Values estimated by a neural network for known or invented materials (not calculations)

ML-DFT (r2SCAN) gives Ba2Ni4AlSn3 (P-4m2, no. 115) a lowest plasmon of 12 eV.

ML-DFT (r2SCAN) predicts that ScNiAgGe2 (I-4m2, no. 119) has a lowest plasmon of 15 eV.

ML-DFT (r2SCAN) gives La10In23Pd14Au3 (P-31m, no. 162) a lowest plasmon of 12 eV.

ML-DFT (r2SCAN) gives SrNi4GeP2 (P4/mmm, no. 123) a lowest plasmon of 16 eV.

ML-DFT (r2SCAN) gives ZrAu2 (P6/mmm) a lowest plasmon of 12 eV.

ML-DFT (r2SCAN) gives ScCu2Ag (R-3m, no. 166) a lowest plasmon of 11 eV.

ML-DFT (r2SCAN) gives SPd2GeSb (I4/mmm, no. 139) a lowest plasmon of 17 eV.

ML-DFT (r2SCAN) predicts that MgAlCu2Ni2Sn2 (Pm-3m) has a lowest plasmon of 16 eV.